Neural-network predictions for possibly hypothetical materials (not calculations):

ML-r²SCAN+rVV10 with HSE06 band edges gives a tetragonal AlInP2 (100) [zincblende (110)]/cubic CsPbCl3 (110) stack, lattice match 2 a valence band step from CsPbCl3 to AlInP2 of 0.13 eV.
ML-r²SCAN+rVV10 predicts that a-SiC3.2N0.8 (2.512 g/cc) (remark: a learned potential made the glass) has an E_form of 0.18 eV/atom.
ML-r²SCAN, quasi-harmonic to first order predicts that Al2V6CoPt3 (P3m1) has a r²SCAN orientation-averaged coefficient of linear thermal expansion at room temperature of 8.4 ppm/°C.
ML-HSE06+SOC gives the GaAs0.6875Sb0.3125/In0.4375Al0.5625As0.8125Sb0.1875 heterojunction on InP(001) (remark: this method failed a lab check) a conduction band step from GaAs0.6875Sb0.3125 to In0.4375Al0.5625As0.8125Sb0.1875 of 0.28 eV.
ML-r²SCAN with HSE06 band edges predicts that TaPt3 on CdS(10-10) (remark: this method failed a lab check) has a Schottky barrier to the conduction band of 0.31 eV.
ML-r²SCAN+rVV10 predicts that the (11-2) surface of Gd4N2S3 (P21/c) has a surface energy σ of 0.96 J m-2.
ML-DFT (r2SCAN) gives a (111) slab of η-carbide-type Ti3Cu3O a surface energy σ of 1.90 J m-2.
ML-r²SCAN+rVV10 gives bismuth copper plutonium sulfide (Bi2CuPuS5) (P6_3/mmc) an enthalpy of formation of -0.80 eV/atom.
ML-r²SCAN and r²SCAN+rVV10 predicts that ordered In0.25Ga0.75P (P-43m) has a total (electronic + ionic) dielectric constant of 11.7.
ML-r²SCAN with HSE06 band edges predicts that Br on O's site in CaWO4 (I41/a) (remark: further charges may be stable) has a donor level (+/0) above Ev of 3.80 eV.
ML-DFT (r2SCAN) predicts that amorphous SiO2/HfO2 with an oxide layer of 75% Ho and 25% Lu (remark: a learned potential made the glass; this method failed a lab check; the HfO2 is largely crystalline) has a Vth shift of -0.314 V.
ML-DFT (r2SCAN) predicts that Hf3Th2Mg8Zr6Ti (C2) has an enthalpy of formation of 0.04 eV/atom.
ML-hybrid DFT (HSE06) gives substitutional carbon on the nitrogen site (C_N) in strontium beryllium nitride (SrBe2N2) (I4/mcm) (remark: further charges may be stable) an acceptor level (0/−) above Ev of 1.81 eV.
ML-r²SCAN+rVV10 predicts that arsenic dioxide (Pnma) has an effective mass of electrons of 1.05 m0.
ML-DFT (r2SCAN) predicts that VZnAl2 intermetallic (I-4m2) has an ωp of 3.36 eV.
ML-DFT (r2SCAN) gives antimony dissolved at low concentration in manganese (P4_132) a solution energy referenced to the solute's elemental chemical potential of -0.15 eV.
ML-PBEsol+SOC predicts that chromium diphosphide (Cmc2_1) has an electrical resistivity at 300 K of 52 μΩ·cm.
ML-r²SCAN with hybrid band edges predicts that a film of ScPO4 on GaN (remark: a learned potential made the glass; this method failed a lab check) has a conduction band offset (ScPO4 minus GaN) of 3.45 eV.
ML-DFT (r2SCAN) gives Mg4In7Bi intermetallic (P2/c) an estimated bandgap of 0.00 eV.
ML-DFT (r2SCAN) gives a NbGa/Al2O3 stack (remark: a learned potential made the glass) an unrelaxed W_sep of 0.96 J m-2.
ML-r²SCAN+D4 gives Ta3VAs4Se4 (Immm) a compression modulus of 113 GPa.
ML-DFT (r2SCAN) predicts that erbium platinum germanide (ErPt2Ge2) (I4/mmm) has an ωp of 5.28 eV.
ML-hybrid DFT (HSE06) predicts that Mg6CuPd7O17 (Cmmm) has an estimated bandgap of 0.22 eV.
ML-hybrid DFT (HSE06) predicts that substitutional tellurium on the bromine site (Te_Br) in Ca4NbB4BrO12 (C2/c) (remark: further charges may be stable) has an acceptor level (0/−) above Ev of 2.35 eV.